At the ML-r²SCAN+rVV10 and HSE06 level, VC10P2H8F3 (space group I222) shows a static dielectric constant of 4.1.
At the ML-r2SCAN level, ordered ZnIn2Cu2Se2.5S2.5 (space group C2/c) shows a static dielectric constant of 13.
According to ML-r²SCAN+U and HSE06, Pb1 Pt1 S7 Y2 (space group Imma) has a static dielectric constant of 18.
According to ML-r²SCAN and HSE06, Na3TlSb7O13 (space group R-3) has a static dielectric constant of 14.
According to ML-r²SCAN and r²SCAN+rVV10, Ba3 Cr1 S6 Sm1 (space group R-3c) has a static dielectric constant of 14.
At the ML-r²SCAN+U level, Co1 O6 Sr2 V1 (space group Pmma) shows a static dielectric constant of 58.
At the ML-r²SCAN and HSE06 level, Ag5AlF8 (space group I-4) shows a static dielectric constant of 11.
At the ML-r²SCAN and PBEsol+U level, Ga1 Rh1 Se3 (space group Pnma) shows a static dielectric constant of 12.
According to ML-r2SCAN, Mn1 O24 Pb8 Zr7 (space group P3_221) has a static dielectric constant of 68.
At the ML-r2SCAN level, Au5 Bi4 Cs5 Hg1 (space group P2/m) shows a static dielectric constant of 13.
At the ML-r²SCAN and HSE06 level, KSr3Hf2PdRuO12 (space group C2/c) shows a static dielectric constant of 35.
According to ML-r²SCAN+rVV10, DyGaO3 (dysprosium orthogallate) (space group Pnma) has a static dielectric constant of 18.